SnN2F2 (space group Cm), (010) surface, from the bulk band edges by ML-HSE06 → ionization energy 6.74 eV
Zr3Os2Hg2(100) (space group No. 139) by ML-r2SCAN → surface energy 1.68 J/m²